# Estimates from a network trained on simulations for possibly hypothetical materials

compound; symmetry; method; remark; result
(110)-oriented Zn₃MgS₄ surface; Pmn2₁; ML-DFT (r2SCAN); -; ionization potential 6.54 eV
a-Al₂O₃–ZrO₂–Nb₂O₅ (55.7 mol% Al₂O₃, 36.1 mol% ZrO₂, 8.2 mol% Nb₂O₅); -; ML-r2SCAN+rVV10; a learned potential made the glass; Young's modulus 145 GPa
(01-12)-oriented delafossite AlAuO₂ surface; R-3m; ML-r2SCAN+rVV10; -; ionization potential 4.84 eV
WAlLa₂N₅; Cm; ML-DFT (r2SCAN); -; formation energy -1.31 eV/atom
(001)-oriented ScAuSe₂ surface; Pnma; ML-DFT (r2SCAN); -; ionization potential 5.95 eV
Nb3Pt on amorphous HfO2 with 7 O/nm² between them; -; ML-DFT (r2SCAN); "a learned potential made the glass; this method failed a lab check"; effective work function 4.24 eV
Sr₆Ba₄Si₅S₂₀; Pnma; ML-hybrid DFT (HSE06); -; estimated band gap 3.75 eV
Al₀.₁₈₇₅In₀.₈₁₂₅As/Ga₀.₇₅In₀.₂₅As heterojunction, (001) orientation, at the in-plane lattice constant of In₀.₃₇₅Al₀.₆₂₅As; -; ML-HSE06 + spin-orbit coupling; this method failed a lab check; hole barrier from the first layer into the second -0.01 eV
(11-20)-oriented Au₃ZnKSe₂S surface; P3m1; ML-r2SCAN+rVV10; -; surface energy 0.43 J/m2
K2Mg3SiP4; Ibam; ML-hybrid DFT (HSE06); -; estimated band gap 2.18 eV
Pt₄NiCo₃; I4/mmm; ML-DFT (r2SCAN); -; formation energy -0.13 eV/atom
PtVTa₂; P4₂/mmc; ML-DFT-PBEsol; -; resistivity at 300 K 111 μΩ cm